Machine-learning estimates, not calculations

Compound  Method  Remark  Work of separation [J/m²]
hexagonal Hf<sub>5</sub>Si<sub>3</sub> (10-11)/orthorhombic germanium selenide (100) interface  ML-r2SCAN+rVV10  this method failed a lab check: work of separation  2.37
Pnma IrSi(101) on Fd-3m C(111)  ML-r2SCAN+rVV10  this method failed a lab check: work of separation  4.91
P63/mcm Hf5Si3(10-10) on Pm-3m TlCl(110)  ML-r2SCAN+rVV10  this method failed a lab check: work of separation  1.65
body-centered cubic molybdenum (100)/trigonal BaMg<sub>2</sub>As<sub>2</sub> (10-11) interface  ML-r2SCAN+rVV10  this method failed a lab check: work of separation  1.57
orthorhombic Ag<sub>3</sub>Sn (001)/C49 hafnium digermanide (001) interface  ML-r2SCAN+rVV10  -  1.54
cubic LaPb<sub>3</sub> (111)/tetragonal Nb<sub>4</sub>O<sub>5</sub> (201) interface  ML-r2SCAN+rVV10  -  1.5
yttrium (0001) on top of ruthenium diboride (210)  ML-r2SCAN+rVV10  this method has passed no lab check, and failed one on pairs that react  3.58
hexagonal Pt<sub>2</sub>Ge (10-10)/tetragonal CoPt (001) interface  ML-r2SCAN+rVV10  -  3.93
Cu3Au-type NbIr<sub>3</sub> (110)/hexagonal aluminum diboride (0001) interface  ML-r2SCAN+rVV10  -  5.69
Cu3Au-type HfIr<sub>3</sub> (111)/Fe2P-type palladium silicide (0001) interface  ML-r2SCAN+rVV10  -  3.96
full-Heusler Co<sub>2</sub>FeAl (100)/cubic MgRh<sub>2</sub>O<sub>4</sub> (100) interface  ML-r2SCAN+rVV10  this method failed a lab check: work of separation  3.56
tetragonal MgAs<sub>4</sub> (101)/cubic strontium titanate (100) interface  ML-r2SCAN+rVV10  -  0.88
rhombohedral SrSn<sub>2</sub>As<sub>2</sub> (0001)/cubic silicon (111) interface  ML-r2SCAN+rVV10  this method failed a lab check: work of separation  1.29
Fd-3m NdMg2(111) on Fm-3m K2Se(111)  ML-r2SCAN+rVV10  this method failed a lab check: work of separation  0.49
cubic LaRh<sub>2</sub> (111)/hexagonal La<sub>10</sub>Si<sub>8</sub>O<sub>3</sub> (10-10) interface  ML-r2SCAN+rVV10  -  2.56
Fm-3m Ir2P(110) on I4/mmm Na3PaF8(110)  ML-r2SCAN+rVV10  this method failed a lab check: work of separation  0.43